ML-r2SCAN with hybrid band edges gives a-Al₀.₇Y₀.₃O₁.₅ in contact with 1L MoS₂ (remark: a learned potential made the glass; this method failed a lab check) a conduction band offset (Al₀.₇Y₀.₃O₁.₅ relative to MoS₂) of 2.8 eV.

ML-r2SCAN with hybrid band edges gives a-Y₀.₇Nb₀.₃O₁.₈ in contact with Ge (remark: a learned potential made the glass; this method failed a lab check) a conduction band offset (Y₀.₇Nb₀.₃O₁.₈ relative to Ge) of 2.0 eV.

ML-r2SCAN with hybrid band edges gives a-LaScTe₃ in contact with 4H-SiC (remark: a learned potential made the glass; this method failed a lab check) a conduction band offset (LaScTe₃ relative to 4H-SiC) of 0.2 eV.

ML-r2SCAN with hybrid band edges gives a-B₀.₅In₀.₅O₁.₂₉N₀.₁₄ in contact with 4H-SiC (remark: a learned potential made the glass; this method failed a lab check) a conduction band offset (B₀.₅In₀.₅O₁.₂₉N₀.₁₄ relative to 4H-SiC) of -1.1 eV.